Values estimated by a neural network (not simulated directly):

Calculations on an ErAs/AlGaN₂(000-1) stack with ML-DFT (r2SCAN) yield a specific interfacial energy of 1.62 J/m^2.
With ML-DFT (r2SCAN), we obtain for a TiSb₂/AlP(110) stack a specific interfacial energy of 1.10 J/m^2.
With ML-DFT (r2SCAN), we obtain for a LaRu₂/diamond(111) stack a specific interfacial energy of 2.78 J/m^2.
Calculations on a NbB₂/CdZnTe₂(110) stack with ML-DFT (r2SCAN) yield a specific interfacial energy of 1.34 J/m^2.